# Output of a DFT surrogate

ML-r2SCAN+rVV10 gives amorphous Ge–Te–Se (22 at.% Ge, 18 at.% Te and 60 at.% Se) (remark: a learned potential made the glass) a formation energy of -0.1 eV atom⁻¹.

ML-r2SCAN+rVV10 predicts that amorphous AlHfTaOx (Al:Hf:Ta = 42:33:25) (remark: a learned potential made the glass) has a formation energy of -3.3 eV atom⁻¹.

ML-r2SCAN+rVV10 gives amorphous Si–Te–S (35 at.% Si, 30 at.% Te and 35 at.% S) (remark: a learned potential made the glass) a formation energy of -0.3 eV atom⁻¹.

ML-r2SCAN+rVV10 predicts that amorphous Si-O-N (N/(N+O) = 0.09) (remark: a learned potential made the glass) has a formation energy of -2.8 eV atom⁻¹.

ML-r2SCAN+rVV10 predicts that amorphous Mg–Te (37 at.% Mg and 63 at.% Te) (remark: a learned potential made the glass) has a formation energy of -0.6 eV atom⁻¹.

ML-DFT-r2SCAN gives Co–P glass (72 at.% Co and 28 at.% P) (remark: a learned potential made the glass) a formation energy of -0.2 eV atom⁻¹.

ML-r2SCAN+rVV10 predicts that amorphous Sb63Se30Te7 (remark: a learned potential made the glass) has a formation energy of 0.0 eV atom⁻¹.

ML-r2SCAN+rVV10 predicts that amorphous Al41Hf34Ta25 oxide (remark: a learned potential made the glass) has a formation energy of -3.3 eV atom⁻¹.